ErFeGe (P-62m)
functional: ML-r2SCAN
αs (opaque sample): 49.6 %

NiRh3Ge (Cmcm)
functional: ML-r2SCAN
αs (opaque sample): 32.8 %